Surrogate-model predictions

- θ-Al2O3, interstitial Cl atom and P occupying one Al site side by side: ML-predicted HSE06 (remark: shallow levels aren't counted) position of the +3/+2 level above the VBM 1.14 eV
- wurtzite AlN (P63mc), I at a site normally held by N next to a single Ga atom replacing Al: ML-estimated HSE06 (remark: shallow levels aren't counted) charge transition level (+2/0) below the conduction band minimum 1.34 eV
- bixbyite In₂O₃ (Ia3̄), defect pair of an iodine-for-oxygen substitution and vanadium at an interstitial site: ML-hybrid DFT (HSE06) binding energy of the complex (I_O⁺ + vanadiumᵢ³⁺ → (I_O–vanadiumᵢ)⁴⁺, positive = bound) -1.01 eV
- A-La2O3, Fe_La substitutional defect and Nb at a site normally held by La on neighbouring sites: ML-HSE06 (remark: shallow levels aren't counted) distance of the +1/0 level below the conduction band 1.58 eV
- zinc-blende GaSb (F-43m), W occupying one Ga site adjacent to one Nb atom in place of a host Ga atom: surrogate HSE06 energy gain upon Nb_Ga(0) + W_Ga(+1) → Nb_Ga–W_Ga(+1) 0.08 eV
- AlAs, Ar atom at an interstitial site, q = 0, zinc-blende: ML-predicted HSE06 migration energy 1.2 eV
- C-type Sc2O3, Ga in place of one Sc atom paired with a Li_i interstitial: surrogate HSE06 (remark: shallow levels aren't counted) distance of the +2/+1 level below the conduction band 5.51 eV
- wurtzite GaN, complex of Ca occupying one Ga site and substitutional Sc on the Ga site at nearest-neighbour separation: ML-HSE06 binding energy of the -1 complex 0 eV